Estimates, from a fitted model

For each compound: ML-estimated Debye temperature [kelvins]; ML-estimated melting temperature [K]; ML-estimated average volume per atom [Å³]; ML-estimated heat of formation [eV/atom]
intermetallic Ho<sub>0.18</sub>Li<sub>2.82</sub>Pb, 245 1000 19.03 -0.39
Cs<sub>3</sub>PtBr<sub>5</sub> (cesium platinum bromide), 108 830 39.0 -1.52
CdCo<sub>2</sub>Ge<sub>2</sub> (cadmium cobalt germanide), 360 1200 14.83 -0.11
Sb<sub>2</sub>Se<sub>2</sub>O<sub>9</sub>, 289 980 14.28 -1.25
LaPdGe<sub>2</sub> (lanthanum palladium germanide), 292 1500 20.7 -0.87
Sr3Ca2Si2N6, 422 1800 15.60 -1.26
Rb2BaSiSe4, 161 1200 32.6 -1.47
intermetallic CuInPd, 244 1200 15.49 -0.37
NbSiTiVZr (Im-3m), 364 2000 16.95 -0.51
intermetallic Al<sub>1.3</sub>Co<sub>0.7</sub>, 580 1500 13.52 -0.40
SmSi3Rh5, 402 2000 14.98 -0.96
LaSi2Ni2C, 443 1700 14.68 -0.61
TmSiRh, 335 2100 17.30 -1.10
LuGe<sub>2</sub> (lutetium germanide) (Fd-3m), 276 1400 19.68 -0.60
GdPd2SiC, 290 1800 15.30 -0.70
VNiSb (vanadium nickel antimonide), 316 1400 16.58 -0.26
La2Cu5Te5, 217 1400 24.1 -0.78
OPdTe<sub>5</sub>, 166 770 26.6 -0.27
Re<sub>2</sub>Mo<sub>4</sub>Se<sub>8</sub> (rhenium molybdenum selenide), 224 1500 20.2 -0.63
intermetallic Zr<sub>4</sub>Rh<sub>2</sub>Cd, 235 1500 19.66 -0.56
Zn<sub>2</sub>MnCa<sub>2</sub>As<sub>2</sub>O<sub>2</sub>, 275 1500 16.36 -1.58
Mo<sub>5</sub>P<sub>4</sub> (molybdenum phosphide), 521 2100 14.67 -0.59
YB<sub>2</sub>P<sub>3</sub>, 539 1800 15.36 -0.74
ErMgPt2, 223 1900 18.29 -1.03